amorphous Hf49Sn35In16 oxide was studied in ML-r2SCAN+rVV10 (remark: a learned potential made the glass), where its density equals 8.0 g/cm³. a-Zr-Mg-O-N (cation ratio Zr:Mg = 82:18, N/(N+O) = 0.39) was studied in ML-r2SCAN+rVV10 (remark: a learned potential made the glass), where its formation energy equals -2.7 eV/atom. ordered Sn0.5Ge0.5S [P21/m] was studied in ML-r2SCAN+rVV10, where its hole mass equals 0.5 m_e. Within ML-r2SCAN+rVV10, NbBr4F [I4/m] is found to have a hole mass of 3.2 m_e.